# Neural-network predictions for known or invented materials (not first-principles results)

| Crystal | Theory | Remark | Result |
|---|---|---|---|
| Ti(10-10) with a Fe3Si(100) overlayer | ML-r²SCAN+rVV10 | this method failed a lab check | separation work 5.20 J/m² |
| TiZn2 on AlGaN2(000-1) | ML-r²SCAN with HSE06 band edges | this method failed a lab check | barrier height ΦBn 1.69 eV |